Estimates from a network trained on simulations for possibly hypothetical materials:

ML-r2SCAN run on Y₆IO₁₂ (space group R3̄, no. 148) finished: ħω_p = 0.84 eV